Approximate values: calculated results with some random noise added.

Based on approximate DFT (r2SCAN), the upper bound on the migration barrier (in all three dimensions) for Br_{i} migration in Be1 O1 (P6_3mc, wurtzite, 1+ charge state) is estimated at about 2.80 eV.
Checked the approximate hybrid DFT (HSE06) transition level above valence band (0/-1) for a Si substitutional on B complexed with B on the N site in h-BN and got about 2.5 eV.
The approximate HSE06 (VASP, unrelaxed, k points: 2) data give the shift of the electron barrier for the P-doped a-Ti0.50(Si,Ge)0.50/Si0.5Ge0.5 contact stack (sample 6, dopant substituted for Ge at site 6 of the amorphous film, local environment of 5 Ti and 2 Si) as about -0.03 eV.
The short answer is that the approximate DFT (r2SCAN) segregation energy at the deepest site for tellurium in cobalt at 800 K is -1.42 eV.
If you need the segregation energy (from the interior of Al0.25Ga0.75N) for the Al0.25Ga0.75N/GaN(0001) heterostructure with an interfacial N atom replaced by As (impurity sheet density 0.71×10¹⁴ cm⁻²), approximate DFT (r2SCAN) gives about -0.35 eV.
For a Ge substitutional on Al complexed with a Ca substitutional on Al in alpha-Al2O3 (remark: some electrons of Ca_Al–Ge_Al(-3) may be the host's own; some electrons of Ca_Al–Ge_Al(-4) may be the host's own), the transition level below conduction band (-3/-4) at the approximate hybrid DFT (HSE06) level of theory is 0.54 eV.
According to approximate hybrid DFT (HSE06), the binding energy (positive if they attract) (Ga_Zr(0) + Si_Zr(0) → Ga_Zr–Si_Zr(0)) for a Si substitutional on Zr complexed with a Ga substitutional on Zr in m-ZrO2 equals about 0.27 eV.
Approximate DFT (r2SCAN) energy relative to the main interface site (in place of Ge, in the interior of Ge) for N_Ge or N_Si at the Ge/Si(110) interface (impurity sheet density 1.59×10¹⁴ cm⁻²) (remark: another sort of site lies lower): 0.58 eV.
Based on approximate HSE06+SOC, the shift of the electron barrier for the As-on-Si defect in atomic layer 4 (site 1, next to 4 Si atoms) of the Si/amorphous Ti0.33Si0.67 junction, sample 3 is estimated at -1.1 eV.
If approximate hybrid DFT (HSE06) is used for a Na substitutional on Ca complexed with a La substitutional on Ca in alpha-CaF2, the resulting binding energy (positive if they attract) (Fermi level at mid-gap) is about 0.48 eV.
The electron barrier for InBi on SiGe(001) (remark: this method failed its lab check), according to approximate r2SCAN with HSE06 band edges, is 1.3 eV.
When F on O's site next to Hf on In's site in bixbyite In2O3 (Ia-3) is treated with approximate DFT (r2SCAN), the lowest energy found relative to the nearest pair (charge +2, 4.98 Å apart) is -0.35 eV.
We consider Zr on AlP(001) (remark: this method failed a lab check: a barrier's change between two contacts on one III–V crystal; this method failed a lab check: a barrier's change between two nitrides or other such compounds on Si or Ge), for which the approximate r2SCAN with HSE06 band edges hole barrier is about 2.28 eV.
The predicted transition level above valence band (-1/-3) for an Y substitutional on Hf complexed with a Ba substitutional on Hf in monoclinic HfO2 (remark: Ba_Hf–Y_Hf(-1) has rearranged away from the named sites; the host may rearrange around Ba_Hf–Y_Hf(-1)), using approximate hybrid DFT (HSE06), is about 2.1 eV.
